Estimates, from a fitted model

Columns: ML-estimated formation enthalpy [eV/atom]; ML-estimated incompressibility [GPa]
K3Hg20 -0.15, 22.1
In3Cr 0.01, 64
P-62c CuAs2 -0.07, 83
H4Rh4 0.03, 224
Pbcn MgF8Cl2O4 -1.37, 12.9
V21Pt8 -0.39, 235
Cu2TiO4 -1.87, 110
CoSeF -1.20, 61
I-42m ZnAg2SnTe4 -0.24, 41.2
Al4ZnO7 -3.23, 188
V6Br7 -0.97, 26.1
BaHfF6 -4.14, 50
Mn3Al4B -0.31, 109
Na3Ge4BrO12 -1.68, 56
P2_1/m BaSO3 -2.48, 51
Y3Ga2 -0.64, 62
HoFeS3 -1.45, 80
FeB6O8F5 -2.68, 61
Fm-3c LaSr13 -0.01, 13.2
C2/c Gd2Zr4O11 -3.80, 158
SrWF6 -3.19, 45.5
NaY(SiO3)2 -3.29, 89
RhSBr -0.59, 31.6
EuIr2 -0.58, 174
Hf4Fe8Co2N3 -0.59, 198
VC2 -0.15, 231
MgO2 -2.08, 151
Ag3BiTe3 -0.14, 29.6
CsAlH4 -0.31, 9.1
I4/mmm Al3Fe2 -0.30, 135
AuCo3 0.07, 174
BaCl2O6 -0.89, 26.7